Machine-learning estimates, not calculations

Q: What does ML-predicted HSE06 give for the Ca_Hf-Li_Hf complex in monoclinic HfO2 (remark: shallow levels aren't counted)?
A: The (0/-1) level measured from the valence band maximum is 1.04 eV.

Q: What does surrogate HSE06 give for the F interstitial as a nearest neighbour of a single O atom replacing Zr in baddeleyite (ZrO2) (remark: shallow levels aren't counted)?
A: The (+1/0) level measured from the valence band maximum is 1.38 eV.

Task: estimate the ML-HSE06 result for the Mg_La-O_i complex in hexagonal La2O3 (space group P-3m1) (remark: shallow levels aren't counted).
Answer: -1/-3 thermodynamic level (from VBM) 2.32 eV

Task: estimate the ML-predicted HSE06 result for Li occupying one Y site with Si on the O sublattice as its nearest neighbour in cubic Y2O3 (space group Ia-3) (remark: shallow levels aren't counted).
Answer: ε(+4/+2) above the valence band maximum 2.15 eV